Q: What does ML-r²SCAN+rVV10 give for orthorhombic Pt₃Pd₃Rb₂Cs₂Se₈ (Fddd, #70)?
A: The energy of formation is -0.8 eV/atom.

Q: What does ML-r2SCAN give for monoclinic Tc₇In₈ZnS₈Br₁₅ (P2₁, #4)?
A: The bulk modulus is 16 GPa.